# ML estimates for materials that may not exist

When Mg4Sn2Ga3 in C2/m is calculated with ML-r²SCAN, the ρλ product along the least favorable axis is 14.6 ×10⁻¹⁶ Ω m². When BaCoSi in Immm is calculated with ML-r2SCAN+rVV10, the ρλ product along the least favorable axis is 63 ×10⁻¹⁶ Ω m². We ran ML-r²SCAN on CaCoIn in P-62m and found that its ρλ product along the least favorable axis is 40.2 ×10⁻¹⁶ Ω m². We ran ML-r2SCAN+rVV10 on AuSi3Te4 in R3m and found that its ρλ product along the least favorable axis is 65 ×10⁻¹⁶ Ω m². We ran ML-r²SCAN on Ba2AgAu4In3 in P4/nmm and found that its ρλ product along the least favorable axis is 28.5 ×10⁻¹⁶ Ω m². We ran ML-r²SCAN on BeCuSn in Fmmm and found that its ρλ product along the least favorable axis is 15.8 ×10⁻¹⁶ Ω m². When CuHf6Bi in Amm2 is calculated with ML-r²SCAN, the ρλ product along the least favorable axis is 37.4 ×10⁻¹⁶ Ω m². When Hf6ZnIn5 in Cmmm is calculated with ML-r²SCAN, the ρλ product along the least favorable axis is 21.0 ×10⁻¹⁶ Ω m². We ran ML-r²SCAN on Mg2AgIn8 in P4/mmm and found that its ρλ product along the least favorable axis is 11.7 ×10⁻¹⁶ Ω m². When La4NiPt in P21/m is calculated with ML-r²SCAN, the ρλ product along the least favorable axis is 26.3 ×10⁻¹⁶ Ω m². When V4Mo3Rh in Pmmm is calculated with ML-r²SCAN, the ρλ product along the least favorable axis is 11.7 ×10⁻¹⁶ Ω m². We ran ML-r²SCAN on Ca5Zn5SiIr3 in Pmn21 and found that its ρλ product along the least favorable axis is 48.9 ×10⁻¹⁶ Ω m². When BaVPtP2 in I-4m2 is calculated with ML-r²SCAN, the ρλ product along the least favorable axis is 75 ×10⁻¹⁶ Ω m². We ran ML-r²SCAN on Ru5Rh6Ge in Immm and found that its ρλ product along the least favorable axis is 14.0 ×10⁻¹⁶ Ω m². When Ba5FePd4Au5 in P4/mmm is calculated with ML-r²SCAN, the ρλ product along the least favorable axis is 82 ×10⁻¹⁶ Ω m². We ran ML-r²SCAN on TiMg4Ga5 in P4/mmm and found that its ρλ product along the least favorable axis is 20.1 ×10⁻¹⁶ Ω m². When TaW2Mn in C2/c is calculated with ML-r²SCAN, the ρλ product along the least favorable axis is 18.2 ×10⁻¹⁶ Ω m². We ran ML-r²SCAN on Nb3Ti2Sn3 in P63/mcm and found that its ρλ product along the least favorable axis is 30.2 ×10⁻¹⁶ Ω m². We ran ML-r²SCAN on SrZr5Ag6 in Cmmm and found that its ρλ product along the least favorable axis is 25.8 ×10⁻¹⁶ Ω m². We ran ML-r²SCAN on AgScCu3 in Cmcm and found that its ρλ product along the least favorable axis is 17.2 ×10⁻¹⁶ Ω m². When Nb6MoHf in I4/mmm is calculated with ML-r²SCAN, the ρλ product along the least favorable axis is 8.5 ×10⁻¹⁶ Ω m². When Pt2Ni9Zn in P-4m2 is calculated with ML-r²SCAN, the ρλ product along the least favorable axis is 10.2 ×10⁻¹⁶ Ω m². We ran ML-r²SCAN on La2AuGa7 in P4mm and found that its ρλ product along the least favorable axis is 61 ×10⁻¹⁶ Ω m². When HoScZn in Pnma is calculated with ML-r²SCAN, the ρλ product along the least favorable axis is 101 ×10⁻¹⁶ Ω m².